Estimates from a network trained on simulations for real and hypothetical materials

ML-r2SCAN meta-GGA predicts that As1 Ni1 Te1 (P2₁/c) has a ΔHf of -0.21 eV atom⁻¹.